{"formula": "SrMgTi(MoO4)2", "sg": "P-1", "xc": "ML-r²SCAN+U", "remark": "without LO-TO splitting", "highest optical phonon frequency at Γ [cm-1]": 760}
{"formula": "Cs2Rh3Te6", "sg": "C2/m", "xc": "ML-r2SCAN", "electron-phonon resistivity at 300 K [μΩ-cm]": 249}
{"formula": "ScHfAuNi3", "sg": "R-3m, No. 166", "xc": "ML-r²SCAN, from the Fermi surface", "mean plasma frequency [eV]": 3.54}
{"formula": "AlGaAs (Al fraction 0.5)/InAsP (P fraction 0.75) heterojunction, (001) orientation, at the in-plane lattice constant of GaAs", "xc": "ML-HSE06+SOC", "remark": "this method failed a lab check", "electron barrier from the first layer into the second layer [eV]": -0.66}
{"formula": "amorphous Al27.3Y12Ti2.1O49.9N8.8", "xc": "ML-r2SCAN", "remark": "a learned potential made the glass", "E_form [eV atom⁻¹]": -3.00}
{"formula": "TiS2", "sg": "R-3m, No. 166", "case": "fluorine replacing sulfur, growth conditions giving the lowest defect formation energy", "xc": "ML-r²SCAN+rVV10 with HSE06 band edges", "remark": "further charges may be stable", "defect formation energy with E_F halfway between the VBM and CBM [eV]": 0.44}
{"formula": "In2Ga7Sb7As2", "sg": "C2", "xc": "ML-r²SCAN+rVV10", "bulk modulus B [GPa]": 56}
{"formula": "CsNa8Br", "sg": "P4mm, No. 99", "xc": "ML-rev-vdW-DF2", "estimated band-gap energy [eV]": 0.00}
{"formula": "PbTiO3/BaHf0.75Sn0.25O3 on K0.5Na0.5TaO3(001)", "xc": "an ML model of a dielectric-dependent hybrid+SOC", "remark": "this method failed a lab check", "electron barrier from the first layer into the second layer [eV]": 2.49}
{"formula": "iridium(111) on a SrO-terminated strontium titanate (001) (cubic perovskite structure) substrate", "xc": "ML-r²SCAN+rVV10 with HSE06 band edges", "n-type Schottky barrier [eV]": 1.84}
{"formula": "NbIr4Au", "sg": "F-43m, No. 216", "xc": "ML-r2SCAN", "estimated band-gap energy [eV]": 0.00}
{"formula": "BSe", "sg": "P63/mmc, No. 194", "case": "vacant boron site", "xc": "ML-HSE06", "remark": "further charges may be stable", "ε(0/1-) − E_v [eV]": 0.52}
{"formula": "Sr2ZnMoN4", "sg": "Pmmn, No. 59", "xc": "ML-r2SCAN", "orientation-averaged linear expansion coefficient α(300 K) [ppm/°C]": 10.0}
{"formula": "hexagonal cadmium selenide (0001)A/hexagonal lithium arsenide (0001) interface", "xc": "ML-r²SCAN+rVV10 with HSE06 band edges", "hole barrier from the film into the substrate [eV]": -1.10}
{"formula": "sodium(110) on a tin dioxide (100) (rutile structure) substrate", "xc": "ML-r²SCAN+rVV10", "remark": "this method failed a lab check", "reversible work per unit area to separate the interface into two free surfaces [J/m2]": 1.69}
{"formula": "monolayer bismuth oxychloride in contact with zirconium ditelluride", "xc": "ML-r²SCAN+rVV10 with HSE06 band edges", "remark": "this method failed a lab check", "n-type Schottky barrier [eV]": 0.32}
{"formula": "amorphous Ge32Sb25As4Te39", "xc": "an ML model of a learned potential", "ρ_mass [g/cc]": 5.65}
{"formula": "amorphous antimony-selenium (53 at.% Sb and 47 at.% Se)", "xc": "ML-r²SCAN+D3", "remark": "a learned potential made the glass", "estimated bandgap energy with band tails omitted [eV]": 1.17}
{"formula": "Ti5C4N", "sg": "C2/m, No. 12", "xc": "ML-HSE06", "estimated band-gap energy [eV]": 0.00}
{"formula": "Sc2Zn4InCu2Mo", "sg": "P4/mmm", "xc": "ML-PBEsol", "electron-phonon resistivity at 300 K [μΩ-cm]": 23.4}
{"formula": "cubic gallium phosphide (110) with a cubic lithium telluride (111) overlayer", "xc": "ML-r²SCAN+rVV10", "remark": "this method failed a lab check", "work per unit area to separate the interface into two free surfaces [J/m2]": 0.34}
{"formula": "In0.5625Ga0.4375As0.25P0.75/zinc selenide heterojunction, (001) orientation, at the in-plane lattice constant of GaAs", "xc": "ML-HSE06+SOC", "remark": "this method failed a lab check", "electron barrier from the first layer into the second layer [eV]": 0.17}
{"formula": "AlInGaAs3 (001)", "sg": "P2/m, No. 10", "xc": "ML-r2SCAN", "VBM depth below vacuum [eV]": 5.20}
{"formula": "Y3ScPd4", "sg": "Pmmm, No. 47", "xc": "ML-r2SCAN", "formation enthalpy [eV atom⁻¹]": -0.88}
{"formula": "Ga4NiAg3", "sg": "P4/mmm, No. 123", "xc": "ML-r2SCAN", "estimated band-gap energy [eV]": 0.00}
{"formula": "La6Y2CrCo6Ni2Bi7", "sg": "F-43m, No. 216", "xc": "ML-r2SCAN", "estimated band-gap energy [eV]": 0.00}
{"formula": "fcc Sc", "case": "dilute Pd solute", "xc": "ML-r2SCAN", "dissolution energy from the elemental solute [eV]": -1.37}
{"formula": "MgSr2CrF8", "sg": "P-1, No. 2", "xc": "ML-r²SCAN+U", "bulk modulus B [GPa]": 67}
{"formula": "SrO2", "sg": "I4/mmm, No. 139", "case": "nitrogen replacing oxygen", "xc": "an ML model of the study of a defect (r²SCAN, against HSE06's band edges)", "remark": "further charges may be stable", "E_form (mid-gap Fermi level, growth conditions favoring the defect) [eV]": 2.85}
{"formula": "amorphous gallium-germanium-tellurium (18 at.% Ga, 72 at.% Ge and 10 at.% Te)", "xc": "ML-r²SCAN+rVV10", "remark": "a learned potential made the glass", "Young's modulus (Y) [GPa]": 75}
{"formula": "Zn2P2S6", "sg": "P-1", "xc": "ML-r²SCAN+rVV10", "effective mass of holes [m₀]": 1.26}
{"formula": "scandium dihydride/aluminum phosphide (001) metal-semiconductor junction", "xc": "ML-r2SCAN", "interface energy E_int [J/m2]": 0.23}